Estimates for ideal, clean interfaces

PtCoO2(0001)/RbSmS2(10-11)
functional: ML-estimated r²SCAN+rVV10
remark: this method failed a lab check: work of separation
work of separation W_sep: 2 J m⁻²

Nb2GaC(0001)/ZnSnF6(01-12)
functional: ML-estimated r²SCAN+rVV10
remark: this method failed a lab check: work of separation
work of separation W_sep: 2.7 J m⁻²

RuAl(110) deposited on N-terminated Ta2N(0001) (ε-Fe2N type)
functional: ML-estimated r²SCAN+rVV10
remark: this method has passed no lab check, and failed one on pairs that react
work of separation W_sep: 2.9 J m⁻²

Co2FeAl(100)/cubic ZnS(100)
functional: ML-estimated r²SCAN+rVV10
remark: this method failed a lab check: work of separation
work of separation W_sep: 2.3 J m⁻²

Ga(010) deposited on YSi(010) (CrB type)
functional: ML-estimated r²SCAN+rVV10
remark: this method has passed no lab check, and failed one on pairs that react
work of separation W_sep: 1.9 J m⁻²

Pm-3m SmRh(100) on Pnma PdSi(011)
functional: ML-estimated r²SCAN+rVV10
work of separation W_sep: 3.7 J m⁻²

Au(001) deposited on MoN(10−10) (δ-MoN type)
functional: ML-estimated r²SCAN+rVV10
remark: this method has passed no lab check, and failed one on pairs that react
work of separation W_sep: 1.8 J m⁻²

P63/mmc NiSb(10-10) on P-3m1 CaMg2As2(0001)
functional: ML-estimated r²SCAN+rVV10
remark: this method failed a lab check: work of separation
work of separation W_sep: 0.9 J m⁻²

YAg(111)/AcCl3(10-10)
functional: ML-estimated r²SCAN+rVV10
remark: this method failed a lab check: work of separation
work of separation W_sep: 0.6 J m⁻²

NiMnSb(111)/ZnO(0001)A
functional: ML-estimated r²SCAN+rVV10
remark: this method failed a lab check: work of separation
work of separation W_sep: 3 J m⁻²

Si(111)/ZrSe2(0001)
functional: ML-estimated r²SCAN+rVV10
work of separation W_sep: 1.3 J m⁻²

Ca2AsI(10-14)/CuCl(110)
functional: ML-estimated r²SCAN+rVV10
work of separation W_sep: 0.6 J m⁻²